Machine-learning estimates, not calculations

Compound  Functional  Remark  Result
Cu(111)/SrPo(100)  ML-predicted r²SCAN+rVV10  this method failed a lab check: work of separation  work of separation per unit area 1.1 J/m2
Cu3Au(111) on Mo2B(101) (CuAl2 structure)  ML-predicted r²SCAN+rVV10  this method has passed no lab check, and failed one on pairs that react  interface separation energy 3.5 J/m2
Pd7Se2(001)/ZrW2(110)  ML-predicted r²SCAN+rVV10  -  work of separation per unit area 4.6 J/m2
Rh(111) on NiGe(111) (MnP structure)  ML-predicted r²SCAN+rVV10  this method has passed no lab check, and failed one on pairs that react  interface separation energy 3.9 J/m2
P21 HfZrO4(001) [ferroelectric hafnia (100)] on P2/c ScTaO4(010)  ML-predicted r²SCAN+rVV10  -  work of separation per unit area 2.6 J/m2
Sb(0001)/LaPt2(110)  ML-predicted r²SCAN+rVV10  -  work of separation per unit area 1.6 J/m2
Zr(0001)/SnWO4(010)  ML-predicted r²SCAN+rVV10  this method failed a lab check: work of separation  work of separation per unit area 2.1 J/m2
Mo(110) on InTaO4(−111) (wolframite structure)  ML-predicted r²SCAN+rVV10  this method failed a lab check: a work of adhesion's change between two substrates  interface separation energy 2 J/m2
TaN(11-20) [P-6m2]/Al(111)  ML-predicted r²SCAN+rVV10  -  work of separation per unit area 3.3 J/m2
RuO2(110)/NiSb(10-10)  ML-predicted r²SCAN+rVV10  -  work of separation per unit area 1.2 J/m2
Cu(100)/Cd(10-10)  ML-predicted r²SCAN+rVV10  -  work of separation per unit area 2.3 J/m2
Pd(001) on NbO(110) (niobium monoxide structure)  ML-predicted r²SCAN+rVV10  this method has passed no lab check, and failed one on pairs that react  interface separation energy 3.6 J/m2